Li(110)/MnP-type NiSi(111) stack by ML-r2SCAN+rVV10 (remark: this method failed a lab check) -> interface separation energy 2.34 J/m^2
CoAl(110)/Sr-terminated orthorhombic perovskite-type SrSnO<sub>3</sub>(010) stack by ML-r2SCAN+rVV10 (remark: this method failed a lab check) -> interface separation energy 0.95 J/m^2
Cu<sub>3</sub>Au(111)/delafossite-type CuAlO<sub>2</sub>(01−12) stack by ML-r2SCAN+rVV10 (remark: this method failed a lab check) -> interface separation energy 1.08 J/m^2
Zr(0001)/β-YF3-type YF<sub>3</sub>(111) stack by ML-r2SCAN+rVV10 (remark: this method failed a lab check) -> interface separation energy 1.23 J/m^2
CuAu(101)/ThH2-type Pt<sub>2</sub>Si(100) stack by ML-r2SCAN+rVV10 (remark: this method failed a lab check) -> interface separation energy 2.72 J/m^2
Na(110) on SrMoO4(112) (scheelite structure) by ML-r2SCAN+rVV10 (remark: this method failed a lab check) -> interface separation energy 0.62 J/m^2
Pb(001)/Ca-terminated orthorhombic perovskite-type CaZrO<sub>3</sub>(010) stack by ML-r2SCAN+rVV10 (remark: this method failed a lab check) -> interface separation energy 0.52 J/m^2
NiAl(110) on Al-ended Ta2AlC(0001) (211 MAX structure) by ML-r2SCAN+rVV10 (remark: this method failed a lab check) -> interface separation energy 3.23 J/m^2
Zn(0001)/anti-anatase-type Mo<sub>2</sub>N(100) stack by ML-r2SCAN+rVV10 (remark: this method failed a lab check) -> interface separation energy 2.21 J/m^2
Co(0001)/calcium hexaboride-type LaB<sub>6</sub>(111) stack by ML-r2SCAN+rVV10 (remark: this method failed a lab check) -> interface separation energy 2.64 J/m^2
Ni(001)/VSi-terminated A15-type V<sub>3</sub>Si(001) stack by ML-r2SCAN+rVV10 (remark: this method failed a lab check) -> interface separation energy 4.93 J/m^2
Au(001)/Sn-terminated 211 MAX-type Ti<sub>2</sub>SnC(0001) stack by ML-r2SCAN+rVV10 (remark: this method failed a lab check) -> interface separation energy 2.19 J/m^2
Na(110)/Al<sub>2</sub>O<sub>3</sub>(01−12) (corundum type) stack by ML-r2SCAN+rVV10 (remark: this method failed a lab check) -> interface separation energy 0.76 J/m^2
In(101)/calcium hexaboride-type YB<sub>6</sub>(111) stack by ML-r2SCAN+rVV10 (remark: this method failed a lab check) -> interface separation energy 0.95 J/m^2
Cr(110)/lithium niobate-type LiTaO<sub>3</sub>(10−10) stack by ML-r2SCAN+rVV10 (remark: this method failed a lab check) -> interface separation energy 1.78 J/m^2
Re(0001)/CrB-type TaB(111) stack by ML-r2SCAN+rVV10 (remark: this method failed a lab check) -> interface separation energy 5.31 J/m^2
Os(0001) on BeAl2O4(101) (olivine structure) by ML-r2SCAN+rVV10 (remark: this method failed a lab check) -> interface separation energy 1.43 J/m^2
Pb(001)/Ti-terminated 211 MAX-type Ti<sub>2</sub>SnC(0001) stack by ML-r2SCAN+rVV10 (remark: this method failed a lab check) -> interface separation energy 2.67 J/m^2
Bi(0001)/Ta-terminated aluminium diboride-type TaB<sub>2</sub>(0001) stack by ML-r2SCAN+rVV10 (remark: this method failed a lab check) -> interface separation energy 1.83 J/m^2
Pd(001) on W2C(111) (ζ-Fe2N structure) by ML-r2SCAN+rVV10 (remark: this method failed a lab check) -> interface separation energy 4.18 J/m^2
CuPd(110)/olivine-type BeAl<sub>2</sub>O<sub>4</sub>(100) stack by ML-r2SCAN+rVV10 (remark: this method failed a lab check) -> interface separation energy 1.68 J/m^2
Cu(001)/Ti-terminated Mn5Si3-type Ti<sub>5</sub>Si<sub>3</sub>(10−11) stack by ML-r2SCAN+rVV10 (remark: this method failed a lab check) -> interface separation energy 3.40 J/m^2
Ru(0001)/TiSi-terminated Mn5Si3-type Ti<sub>5</sub>Si<sub>3</sub>(0001) stack by ML-r2SCAN+rVV10 (remark: this method failed a lab check) -> interface separation energy 4.69 J/m^2
Mo(110)/orthorhombic perovskite-type LaInO<sub>3</sub>(010) stack by ML-r2SCAN+rVV10 (remark: this method failed a lab check) -> interface separation energy 3.09 J/m^2
Pt(111)/BN(110) (zinc blende type) stack by ML-r2SCAN+rVV10 (remark: this method failed a lab check) -> interface separation energy 1.67 J/m^2
AgMg(110)/rock salt-type NbN(001) stack by ML-r2SCAN+rVV10 (remark: this method failed a lab check) -> interface separation energy 1.51 J/m^2
Bi(0001)/MnP-type PdSi(011) stack by ML-r2SCAN+rVV10 (remark: this method failed a lab check) -> interface separation energy 0.92 J/m^2
NiAl(110) on ReO3(110) (rhenium trioxide structure) by ML-r2SCAN+rVV10 (remark: this method failed a lab check) -> interface separation energy 1.31 J/m^2
Ga(010)/CuAl2-type Ni<sub>2</sub>B(101) stack by ML-r2SCAN+rVV10 (remark: this method failed a lab check) -> interface separation energy 3.21 J/m^2
Ni(001)/Zr-terminated 211 MAX-type Zr<sub>2</sub>SnC(0001) stack by ML-r2SCAN+rVV10 (remark: this method failed a lab check) -> interface separation energy 4.97 J/m^2
Sr(111)/rock salt-type NaCl(001) stack by ML-r2SCAN+rVV10 (remark: this method failed a lab check) -> interface separation energy 0.23 J/m^2
Zn(0001)/Al-terminated 211 MAX-type Ti<sub>2</sub>AlN(0001) stack by ML-r2SCAN+rVV10 (remark: this method failed a lab check) -> interface separation energy 1.67 J/m^2